Estimates for ideal, clean interfaces

Calculations on the dysprosium dihydride (110)/rhodium(III) oxide (010) interface with surrogate r2SCAN+rVV10 (remark: this method failed a lab check: work of separation) yield a work of separation of 3.98 J/m². Calculations on the molybdenum trioxide (100)/zirconium disulfide (0001) interface with surrogate r2SCAN+rVV10 yield a work of separation of 0.17 J/m².